Surrogate-model predictions for known or invented materials:

| Crystal | Symmetry | System | Theory | Remark | Result |
|---|---|---|---|---|---|
| TbCr4Ag3Pd3O15 | P3 | - | ML-r2SCAN+U | - | hole mass 6.0 mₑ |
| indium tin selenide In5Sn10Se13 | P4/mmm | (201) facet | ML-r2SCAN+rVV10 | - | surface formation energy 0.37 J/m^2 |
| SrPb on amorphous Al2O3 | - | - | ML-r2SCAN meta-GGA | a learned potential made the glass; this method failed a lab check | effective work function of the metal on the dielectric 3.31 eV |
| a-S-Te-Mg-Sb (34 at.% Te, 18 at.% Mg and 10 at.% Sb, balance S) | - | - | ML-r2SCAN+rVV10 | a learned potential made the glass | density ρ 4.35 g/cm^3 |
| Zn0.125Cd0.625Mg0.25Te–Zn0.0625Cd0.8125Mg0.125Te heterointerface (substrate: InSb(110)) | - | - | ML-HSE06 + spin-orbit coupling | this method failed a lab check | Ec(Zn0.0625Cd0.8125Mg0.125Te) - Ec(Zn0.125Cd0.625Mg0.25Te) -0.09 eV |
| GeS monolayer/VSe2 interface | - | - | ML-r2SCAN+rVV10 with HSE06 band edges | this method failed a lab check | electron injection barrier 1.90 eV |
| hafnium oxide HfO2 | P21/c | Zr_{Hf} | ML-PBE0 | further charges may be stable | transition level ε(0/-) measured from the VBM 5.96 eV |
| ordered Ga0.5Al0.5F3 | R32 | - | ML-HSE06 hybrid DFT | - | predicted energy gap 8.92 eV |
| sodium tin telluride Na2SnTe5 | I4/mcm | (100) facet | ML-r2SCAN meta-GGA | - | VBM depth below vacuum 5.17 eV |
| barium lanthanum copper nitride BaLa3Cu2N4 | Amm2 | - | ML-r2SCAN meta-GGA | - | incompressibility 97 GPa |
| AsAu4Cl16K3 | R32 | - | ML-HSE06 hybrid DFT | - | predicted energy gap 2.14 eV |
| amorphous Co78P13C9 | - | - | ML-r2SCAN meta-GGA | a learned potential made the glass; the modulus is about 15% above a fully relaxed glass's | tensile modulus 162 GPa |
| amorphous aluminum silicon lanthanum oxide (Al0.57Si0.23La0.2O1.615) | - | - | ML-r2SCAN meta-GGA | a learned potential made the glass | static relative permittivity εr 10.4 |
| intermetallic Gd3Rh4Zn2(40-1) slab | C2/m | - | ML-r2SCAN+rVV10 | - | vacuum work function 3.58 eV |
| intermetallic Nb12AuZn3 | Pmmm | - | ML-r2SCAN meta-GGA | - | formation enthalpy -0.07 eV/atom |
| barium lanthanum tantalum nitride BaLa2Ta2N6 | I4/mmm | - | ML-r2SCAN meta-GGA | without LO-TO splitting | highest-frequency Γ mode without LO–TO splitting 806 cm⁻¹ |
| intermetallic La3Co4Ga4(103) slab | Immm | - | ML-RPBE | - | RPBE-calculated nitrogen adsorption energy ΔE_N* -0.84 eV |
| GaAsP (P content 18.75%)–AlGaP (Al content 18.75%) heterointerface (substrate: Cd0.625Mg0.375S(110)) | - | - | ML-HSE06 + spin-orbit coupling | this method failed a lab check | Ev(GaAs0.8125P0.1875) - Ev(Al0.1875Ga0.8125P) 0.37 eV |
| ordered Hf1.5Ti1.5Al4C6 | R-3 | Al diffusing interstitially, path: the easiest | ML-r2SCAN on a learned potential's paths | - | E_mig 1.24 eV |
| intermetallic VPt7 | P3m1 | - | ML-r2SCAN meta-GGA | - | formation enthalpy -0.25 eV/atom |
| Ge–SiGe (Ge content 12.5%) heterointerface (substrate: GaAs(110)) | - | - | ML-HSE06 + spin-orbit coupling | this method failed a lab check | Ec(Si0.875Ge0.125) - Ec(Ge) -0.38 eV |
| BeZnPN3 | P42/mnm | (100) surface | ML-r2SCAN meta-GGA | - | VBM depth below vacuum 5.67 eV |
| amorphous hafnium strontium silicon oxide (Hf0.71Sr0.17Si0.12O1.83) | - | - | ML-r2SCAN+rVV10 | a learned potential made the glass | ΔE_form -3.61 eV/atom |
| intermetallic Dy2Au12Ga5(11-20) slab | R-3m | - | ML-RPBE | - | E_ads of OH (RPBE) -0.94 eV |